Output of a DFT surrogate for materials that may not exist (not simulated directly)

With ML-HSE06, we obtain for SnSe<sub>3</sub> in P2 a predicted bandgap of 0.72 eV.
Calculations on Ti<sub>5</sub>W<sub>3</sub>C<sub>8</sub> in R-3m with ML-HSE06 yield a predicted bandgap of 0.00 eV.